Calculated results with some random noise added

wurtzite GaN [P63mc], Cd on Ga's site next to a vacancy of Ga by approximate HSE (remark: Cd_Ga–v_Ga(+2) can rearrange into a lower defect; the host may rearrange around Cd_Ga–v_Ga(+2); Cd_Ga–v_Ga can rearrange into a lower defect) -> binding energy (positive if they attract) (Cd_Ga(+1) + v_Ga(+1) → Cd_Ga–v_Ga(+2)) 2.22 eV
corundum aluminum(III) oxide [R-3c, #167], diffusion of O-site S via O vacancies, +2 charge state by approximate HSE -> migration barrier (in all three dimensions) 2.53 eV
hexagonal lanthanum sesquioxide, vacancy–Zr defect pair (V_La–Zr_La) by approximate HSE (remark: the host may rearrange around Zr_La–v_La(+1); the host may rearrange around v_La(0)) -> binding energy (positive if they attract) (Fermi level at the host's own trapped hole's level) 0.57 eV
fluorite calcium difluoride, fluorine divacancy (V_F–V_F) by approximate HSE -> transition level above valence band (+1/0) 7.55 eV
bixbyite yttrium sesquioxide, N–Ge defect pair (N_O–Ge_Y) by approximate HSE -> transition level above valence band (+1/0) 2.55 eV
monoclinic zirconium(IV) oxide, Ti–Si defect pair (Ti_Zr–Si_Zr) by approximate HSE -> binding energy (positive if they attract) (Si_Zr(0) + Ti_Zr(-1) → Si_Zr–Ti_Zr(-1)) 0.16 eV
β-trisilicon tetranitride, vacancy–Mg defect pair (V_N–Mg_Si) by approximate HSE -> transition level above valence band (+1/-1) 1.44 eV
4H-SiC [P63mc], interstitial O next to interstitial O by approximate HSE -> binding energy (positive if they attract) (between neutral defects) 1.43 eV
monoclinic gallium sesquioxide, Ga–S defect pair (Ga_i–S_O) by approximate HSE (remark: S_O–Ga_i(+3) may not be converged) -> binding energy (positive if they attract) (Fermi level at mid-gap) 0.27 eV
hexagonal germanium(IV) oxide, Y–Hf defect pair (Y_Ge–Hf_Ge) by approximate HSE (remark: Hf_Ge–Y_Ge(0) is lower with its parts further apart; Hf_Ge–Y_Ge(-1) is lower with its parts further apart) -> transition level above valence band (0/-1) 1.94 eV
zinc-blende ZnSe [F-43m], vacancy of Zn next to a vacancy of Zn by approximate HSE (remark: v_Zn–v_Zn can rearrange into a lower defect) -> transition level below conduction band (-3/-4) 0.09 eV
zinc-blende SiGe [F-43m], B on Ge's site next to a vacancy of Si, an ordered alloy by approximate HSE -> transition level above valence band (+1/0) -0.12 eV
tetragonal strontium titanium trioxide [I4/mcm, #140], La–La defect pair (La_Sr–La_Sr) by approximate HSE (remark: sensitive to the host's soft mode; the perfect host can distort, which the reference lacks) -> binding energy (positive if they attract) (between neutral defects) -0.07 eV
baddeleyite-type hafnium(IV) oxide, Cu–Si defect pair (Cu_i–Si_Hf) by approximate HSE -> binding energy (positive if they attract) (between neutral defects) 1.81 eV
alpha-quartz silicon(IV) oxide [P3221, #154], Cu–S defect pair (Cu_i–S_O) by approximate HSE (remark: S_O–Cu_i(+2) is lower with its parts further apart) -> binding energy (positive if they attract) (S_O(+1) + Cu_i(+1) → S_O–Cu_i(+2)) -0.24 eV
periclase (magnesium monoxide), Ti–B defect pair (Ti_Mg–B_Mg) by approximate HSE (remark: B_Mg–Ti_Mg can rearrange into a lower defect) -> transition level above valence band (+2/+1) 4.88 eV